Estimates, from a fitted model

Columns: ML-estimated formation energy [eV atom⁻¹]; ML-estimated modulus of compression [GPa]; ML-estimated thermal conductivity [W/(cm K)]
AuPt3, 0.04 253 0.53
P2S3, -0.25 13.7 0.0291
Y0.9Sc0.1H1.92, -0.76 81 0.360
Mg2Tl, -0.09 40.8 0.321
NaInF4, -2.87 63 0.0292
ClI2InK2O7, -1.19 26.7 0.0086
I2Pt, -0.16 21.7 0.0254
Fm-3m ScC, -0.71 161 0.261
MoC, -0.19 351 1.30
Mn2BaO4, -2.43 111 0.0229
I-43m Ga4Ag12S13, -0.40 51 0.00370
CsDySe2, -1.98 39.2 0.0160
La2GdAs3, -1.65 79 0.0211
Pca21 H2AgIO2, -0.60 24.4 0.0065
Cmcm NiSn2O5, -1.76 178 0.094
ErSi1.5865Ge0.0835, -0.67 94 0.127
Zr3P4, -1.33 128 0.054
K2V2Cu3Re2O16, -1.78 44.4 0.0162
Mn6Zn5Si, -0.18 93 0.107
HfPd4, -0.69 187 0.425
RuGe2, -0.27 169 0.061
Y2GeBr2, -1.69 31.5 0.0179
Rb6Pb2O7, -1.42 34.1 0.0121
Sr7Mg2H18, -0.53 43.0 0.0325
Ce3Ca13V2N16, -1.34 100 0.0345
PrRhS3, -1.45 103 0.0235
AgH2BrO, -0.75 26.3 0.0074
Pb2Ru, 0.10 86 0.095
Na7La3Pd2F20, -3.24 52 0.0140
AgAs3O8, -1.23 90 0.0437
GeN4, 0.46 28.2 0.180
YPd, -0.86 92 0.476